# Approximate values from a learned model for possibly hypothetical materials (not first-principles results)

ML-r²SCAN+rVV10 run on Cmcm SrSn(010) on Cmcm DyCl3(001) (remark: this method failed a lab check) finished: interface separation energy = 0.51 J/m^2
ML-r²SCAN run on a-SiPOx (Si:P = 93:7) (remark: a learned potential made the glass) finished: static dielectric constant = 3.83
ML-r²SCAN run on CaScCu [P21/m] finished: estimated energy gap = 0.00 eV
ML-r²SCAN run on SrV4O11 [C2/m] finished: estimated energy gap = 2.32 eV
ML-r²SCAN run on PaRhSn [F-43m] finished: static dielectric constant κ = 37.9
ML-r²SCAN run on Pt3Ga [Pm-3m] finished: modulus of elasticity in shear = 78 GPa
ML-r²SCAN run on EuSi(PO4)2(101) surface [C2/m], from the bulk band edges finished: IP = 4.22 eV
ML-r²SCAN+rVV10 run on single-layer HfS2/Zn (10-10) interface finished: unrelaxed work of separation W_sep = 0.43 J/m^2